monolayer PtS2 on TiC(100) by ML-r²SCAN+rVV10 with HSE06 band edges (remark: this method failed a lab check) -> n-type SBH 0.72 eV